Machine-learning estimates, not calculations

We ran ML-estimated r²SCAN+rVV10 on tetragonal NbPd₃ (112)/hexagonal Nb₂GaC (0001) and found that its work per unit area to separate the interface into two free surfaces is 4.67 J/m^2. We ran ML-estimated r²SCAN+rVV10 on Cmcm BaCu4S3(011) on F-43m ZnSe(110) and found that its work per unit area to separate the interface into two free surfaces is 0.63 J/m^2. When orthorhombic Sr₂Nb₂O₇ (010)/perovskite PrScO₃ (001) is calculated with ML-estimated r²SCAN+rVV10, the work per unit area to separate the interface into two free surfaces is 1.38 J/m^2. We ran ML-estimated r²SCAN+rVV10 on the B-terminated YB₂ (0001)/Nb (110) interface (remark: this method has passed no lab check, and failed one on pairs that react) and found that its reversible work per unit area to separate the interface into two free surfaces is 6.44 J/m^2. When cubic BaTe (100)/antiperovskite Na₃OCl (100) is calculated with ML-estimated r²SCAN+rVV10, the work per unit area to separate the interface into two free surfaces is 0.51 J/m^2. We ran ML-estimated r²SCAN+rVV10 on orthorhombic InI (010)/cubic Ca₃SnO (110) and found that its work per unit area to separate the interface into two free surfaces is 0.81 J/m^2. We ran ML-estimated r²SCAN+rVV10 on rhombohedral LiTaO₃ (11-20)/cubic Si (111) and found that its work per unit area to separate the interface into two free surfaces is 1.76 J/m^2. When C2/m Nb6C5(110) on Cmcm Ta3N5(001) is calculated with ML-estimated r²SCAN+rVV10 (remark: this method failed a lab check: work of separation), the work per unit area to separate the interface into two free surfaces is 3.63 J/m^2. We ran ML-estimated r²SCAN+rVV10 on Im-3m Fe(100) on F-43m ScNiSb(110) (remark: this method failed a lab check: work of separation) and found that its work per unit area to separate the interface into two free surfaces is 2.76 J/m^2. We ran ML-estimated r²SCAN+rVV10 on Fm-3m LiH(100) on Pnnm InS(100) and found that its work per unit area to separate the interface into two free surfaces is 0.4 J/m^2. We ran ML-estimated r²SCAN+rVV10 on tetragonal TaMoN (001)/C49 ZrSi₂ (021) and found that its work per unit area to separate the interface into two free surfaces is 1.59 J/m^2. We ran ML-estimated r²SCAN+rVV10 on tetragonal ZnSnAs₂ (110)/hexagonal CaIn₂P₂ (0001) and found that its work per unit area to separate the interface into two free surfaces is 1.43 J/m^2. When cubic LaRu₂ (111)/tetragonal NbTe₄ (111) is calculated with ML-estimated r²SCAN+rVV10, the work per unit area to separate the interface into two free surfaces is 2.44 J/m^2. We ran ML-estimated r²SCAN+rVV10 on rutile RuO₂ (101)/hexagonal ZrNi₃ (0001) and found that its work per unit area to separate the interface into two free surfaces is 3.52 J/m^2. We ran ML-estimated r²SCAN+rVV10 on CsCl-type TlCl (100)/cubic RbF (100) and found that its work per unit area to separate the interface into two free surfaces is 0.26 J/m^2. When hexagonal TaSi₂ (0001)/L12 VRh₃ (111) is calculated with ML-estimated r²SCAN+rVV10, the work per unit area to separate the interface into two free surfaces is 5.26 J/m^2. When hexagonal AuSn (10-11)/orthorhombic Nb₂B₃ (010) is calculated with ML-estimated r²SCAN+rVV10, the work per unit area to separate the interface into two free surfaces is 3.01 J/m^2. We ran ML-estimated r²SCAN+rVV10 on P63/mmc Co(0001) on Pbam Y4C5(100) and found that its work per unit area to separate the interface into two free surfaces is 2.06 J/m^2. We ran ML-estimated r²SCAN+rVV10 on orthorhombic Ti₉Se₂ (010)/cubic PdCu₃ (110) and found that its work per unit area to separate the interface into two free surfaces is 2.72 J/m^2. When cubic Sc₃InN (111)/tetragonal MoSi₂ (101) is calculated with ML-estimated r²SCAN+rVV10, the work per unit area to separate the interface into two free surfaces is 3.26 J/m^2. We ran ML-estimated r²SCAN+rVV10 on orthorhombic Co₂Si (001)/L12 ScRh₃ (111) and found that its work per unit area to separate the interface into two free surfaces is 4.26 J/m^2. We ran ML-estimated r²SCAN+rVV10 on face-centered cubic Ag (100)/orthorhombic PtGe₂ (110) and found that its work per unit area to separate the interface into two free surfaces is 1.62 J/m^2. We ran ML-estimated r²SCAN+rVV10 on Pm-3m VRh3(111) on P63/mmc Mo2GaC(0001) and found that its work per unit area to separate the interface into two free surfaces is 5.48 J/m^2. When rhombohedral CsICl₂ (01-12)/trigonal SnS₂ (0001) is calculated with ML-estimated r²SCAN+rVV10, the work per unit area to separate the interface into two free surfaces is 0.14 J/m^2.